Machine-learning estimates for possibly hypothetical materials (not first-principles results):

[ML-DFT (r2SCAN)] FeCo2Os in Cmcm: Drude plasma frequency = 3.5 eV
[ML-r2SCAN+rVV10] P63/mmc InGaO3(0001) on F-43m GaSb(110) (remark: this method failed a lab check): work of separation (WoS) = 0.8 J m⁻²